Estimates for ideal, clean interfaces

According to surrogate r²SCAN+rVV10, CrB-type TaB(010) on top of tetragonal Nb$_{3}$Si(100) has a W$_{sep}$ of 4.81 J m⁻².
According to surrogate r²SCAN+rVV10, Fm-3m Th(100) on Pnma Pt2Ge3(100) has a W$_{sep}$ of 3.6 J m⁻².
According to surrogate r²SCAN+rVV10, cubic LaCd(100) on top of cubic NaBr(100) (remark: this method failed a lab check: work of separation) has a W$_{sep}$ of 0.38 J m⁻².
At the surrogate r²SCAN+rVV10 level, cubic HfRu(111) on top of cubic InSb(111)A (remark: this method failed a lab check: work of separation) shows a W$_{sep}$ of 3.01 J m⁻².
According to surrogate r²SCAN+rVV10, hexagonal MgB$_{2}$(0001) on top of tetragonal TaAs(101) has a W$_{sep}$ of 3.69 J m⁻².
According to surrogate r²SCAN+rVV10, rock-salt NiO(100) on top of half-Heusler HoNiSb(110) has a W$_{sep}$ of 1.31 J m⁻².
According to surrogate r²SCAN+rVV10, I4/mcm Co2B(211) on Pnma SnSe(100) (remark: this method failed a lab check: work of separation) has a W$_{sep}$ of 1.34 J m⁻².
At the surrogate r²SCAN+rVV10 level, C2/m Nb2Se(001) on Fm-3m LaH2(110) shows a W$_{sep}$ of 1.08 J m⁻².
At the surrogate r²SCAN+rVV10 level, cubic KBr(100) on top of antifluorite Mg$_{2}$Si(110) shows a W$_{sep}$ of 0.3 J m⁻².
According to surrogate r²SCAN+rVV10, orthorhombic PdGe(111) on top of orthorhombic PdSi(111) has a W$_{sep}$ of 2.55 J m⁻².
According to surrogate r²SCAN+rVV10, wurtz-stannite AgCd$_{2}$GaS$_{4}$(110) on top of triclinic HfZrO$_{4}$(101) [baddeleyite (-101)] has a W$_{sep}$ of 0.72 J m⁻².
According to surrogate r²SCAN+rVV10, B2 TiRe(100) on top of cubic LaSe(100) has a W$_{sep}$ of 2.47 J m⁻².